Machine-learning estimates, not calculations

With ML-predicted r2SCAN+rVV10, we obtain for Fm-3m Pt (100) deposited on I4/mmm La2O2Te (102) (remark: this method failed a lab check: work of separation) a work of interfacial separation of 1.64 J m⁻².
With ML-predicted r2SCAN+rVV10, we obtain for I4/mmm NbGa3 (101) deposited on I4/mcm V5Si3 (100) a work of interfacial separation of 3.9 J m⁻².
Calculations on Cmcm Pd3Te2 (021) deposited on P63/mmc Ru (10-10) with ML-predicted r2SCAN+rVV10 yield a work of interfacial separation of 3.25 J m⁻².
Calculations on I4/mmm NbPd3 (001) deposited on Pa-3 RuTe2 (100) with ML-predicted r2SCAN+rVV10 (remark: this method failed a lab check: work of separation) yield a work of interfacial separation of 2.76 J m⁻².
Calculations on P21/c MoO2 (010) deposited on Fm-3m Ni (111) with ML-predicted r2SCAN+rVV10 yield a work of interfacial separation of 1.81 J m⁻².
With ML-predicted r2SCAN+rVV10, we obtain for Fddd TiSi2 (111) deposited on P63/mmc CuAlO2 (10-10) (remark: this method failed a lab check: work of separation) a work of interfacial separation of 1.19 J m⁻².
Calculations on I-43d Bi4Si3O12 (110) deposited on Pm-3m Sr3BiN (110) with ML-predicted r2SCAN+rVV10 yield a work of interfacial separation of 1.64 J m⁻².
With ML-predicted r2SCAN+rVV10, we obtain for P63/mmc Re(10-10) on P63/mmc Ti(10-11) a work of interfacial separation of 5.38 J m⁻².
Calculations on P63/mmc VP(10-10) on Fm-3m ZrO2(111) with ML-predicted r2SCAN+rVV10 (remark: this method failed a lab check: work of separation) yield a work of interfacial separation of 0.78 J m⁻².
With ML-predicted r2SCAN+rVV10, we obtain for P6222 NbGe2 (0001) deposited on P63/mmc LiNbO2 (0001) (remark: this method failed a lab check: work of separation) a work of interfacial separation of 0.96 J m⁻².
With ML-predicted r2SCAN+rVV10, we obtain for I4/mmm Cs2HgO2 (110) deposited on Cmc21 Ca3Ti2O7 (100) a work of interfacial separation of 0.56 J m⁻².
Calculations on Pnma Cr3C2(001) on I-42d CdSnAs2(100) with ML-predicted r2SCAN+rVV10 (remark: this method failed a lab check: work of separation) yield a work of interfacial separation of 2.3 J m⁻².
With ML-predicted r2SCAN+rVV10, we obtain for Pm-3m MgAg (111) deposited on Fm-3m Pd (111) a work of interfacial separation of 3.25 J m⁻².
With ML-predicted r2SCAN+rVV10, we obtain for F-43m LiAlGe(110) on F-43m ZrCoBi(110) a work of interfacial separation of 2.34 J m⁻².
With ML-predicted r2SCAN+rVV10, we obtain for the LiCl (110)/Pb (111) interface (remark: this method failed a lab check: a work of adhesion's change between two substrates) a work of separation (WoS) of 0.27 J m⁻².
Calculations on F-43m AgI (110) deposited on P63/mmc WSe2 (0001) with ML-predicted r2SCAN+rVV10 yield a work of interfacial separation of 0.23 J m⁻².
Calculations on Fm-3m NiSi2 (110) deposited on R3m NiS (11-20) with ML-predicted r2SCAN+rVV10 yield a work of interfacial separation of 1.89 J m⁻².
Calculations on Pm-3m NbRh3 (111) deposited on Fm-3m Ba2MgWO6 (111) with ML-predicted r2SCAN+rVV10 (remark: this method failed a lab check: work of separation) yield a work of interfacial separation of 1.83 J m⁻².
Calculations on I-42m NiSi3P4 (102) deposited on P21/m ZrS3 (001) with ML-predicted r2SCAN+rVV10 yield a work of interfacial separation of 0.26 J m⁻².
With ML-predicted r2SCAN+rVV10, we obtain for P63/mmc Mg(10-10) on P63/mmc AuSn(10-11) a work of interfacial separation of 1.92 J m⁻².
With ML-predicted r2SCAN+rVV10, we obtain for Sr(111) on Ti-ended Ti2GaC(0001) (211 MAX structure) (remark: this method has passed no lab check, and failed one on pairs that react) a work of separation (WoS) of 1.89 J m⁻².
With ML-predicted r2SCAN+rVV10, we obtain for I4/mmm WSi2 (110) deposited on R-3m Al4C3 (0001) (remark: this method failed a lab check: work of separation) a work of interfacial separation of 1.49 J m⁻².
Calculations on P-6m2 MoC (11-20) deposited on Pm-3m BaMoO3 (111) with ML-predicted r2SCAN+rVV10 yield a work of interfacial separation of 3.94 J m⁻².
With ML-predicted r2SCAN+rVV10, we obtain for P4/mmm BaNb4O6 (001) deposited on Cmcm VB (010) a work of interfacial separation of 4.55 J m⁻².
Calculations on P41212 TeO2 (101) deposited on P42/ncm AuBr (001) with ML-predicted r2SCAN+rVV10 yield a work of interfacial separation of 0.2 J m⁻².
Calculations on Pm-3m Ti3AlN (100) deposited on Fm-3m ScSb (100) with ML-predicted r2SCAN+rVV10 yield a work of interfacial separation of 3.05 J m⁻².
Calculations on P-3m1 ZrS2 (0001) deposited on P63mc MgTe (10-10) with ML-predicted r2SCAN+rVV10 yield a work of interfacial separation of 0.26 J m⁻².
With ML-predicted r2SCAN+rVV10, we obtain for P6/mmm YbSi2(10-11) on Fm-3m TiN(100) a work of interfacial separation of 1.16 J m⁻².
With ML-predicted r2SCAN+rVV10, we obtain for Aea2 Si2CN4(100) on P3121 GeO2(01-11) a work of interfacial separation of 1.78 J m⁻².
Calculations on Pm-3m YB6(111) on P-6m2 MoC(10-10) with ML-predicted r2SCAN+rVV10 yield a work of interfacial separation of 3.76 J m⁻².
Calculations on I-42d CdSnAs2 (100) deposited on I4/mcm TlSe (211) with ML-predicted r2SCAN+rVV10 yield a work of interfacial separation of 0.56 J m⁻².
Calculations on Pm-3m Ni3Si(111) on Im-3m Li(110) with ML-predicted r2SCAN+rVV10 yield a work of interfacial separation of 2.24 J m⁻².